# Estimates from a network trained on simulations

Q: What does ML-r2SCAN+U give for the cobalt nickel palladium oxide Co2Ni2PdO6 in C2/m, #12?
A: The gap to the next-higher conduction band in the same spin channel is 0.2 eV.

Q: What does ML-r2SCAN give for TlRe(SeO4)2 in C2/m, #12?
A: The gap to the next-higher conduction band in the same spin channel is 0.6 eV.

Task: estimate the ML-r2SCAN+rVV10 result for FeTe2O8(O2) in P-1.
Answer: gap to the next-higher conduction band in the same spin channel 0.2 eV

Task: estimate the ML-r2SCAN+U result for Ba3Na8CaMn4O16 in P222, #16.
Answer: gap to the next-higher conduction band in the same spin channel 0.0 eV

Q: What does ML-r2SCAN give for K5UO4F2 in Amm2, #38?
A: The gap to the next-higher conduction band in the same spin channel is 0.1 eV.

Q: What does ML-r2SCAN+U give for Cu3Ni4Sb2O12 in C2/c?
A: The gap to the next-higher conduction band in the same spin channel is 0.0 eV.

Task: estimate the ML-r2SCAN result for Ga2MnZnAs2O2 in P-4m2, #115.
Answer: gap to the next-higher conduction band in the same spin channel 0.6 eV

Q: What does ML-r2SCAN+U give for the calcium nickel ruthenium oxide CaNiRuO6 in C2, #5?
A: The gap to the next-higher conduction band in the same spin channel is 0.1 eV.

Q: What does ML-r2SCAN give for Gd4O4Se3 in Amm2?
A: The gap to the next-higher conduction band in the same spin channel is 0.8 eV.

Q: What does ML-r2SCAN+U give for the cesium nickel fluoride Cs2Ni3F8 in C2/m, #12?
A: The gap to the next-higher conduction band in the same spin channel is 0.0 eV.

Task: estimate the ML-r2SCAN result for CePaN2Te in I4mm.
Answer: gap to the next-higher conduction band in the same spin channel 0.1 eV

Task: estimate the ML-r2SCAN+U result for the magnesium cobalt fluoride MgCoF5 in Immm, #71.
Answer: gap to the next-higher conduction band in the same spin channel 0.1 eV

Task: estimate the ML-r2SCAN+U result for the scandium vanadium oxide Sc3VO4 in P1, #1.
Answer: gap to the next-higher conduction band in the same spin channel 0.2 eV

Q: What does ML-r2SCAN+U give for Ti3VNb2(PO4)6 in R3, #146?
A: The gap to the next-higher conduction band in the same spin channel is 0.0 eV.

Q: What does ML-r2SCAN+U give for Ba2ScMoO6 in R-3?
A: The gap to the next-higher conduction band in the same spin channel is 0.0 eV.

Task: estimate the ML-r2SCAN+rVV10 result for C16H20MnN6O8 in P-1, #2.
Answer: gap to the next-higher conduction band in the same spin channel 0.1 eV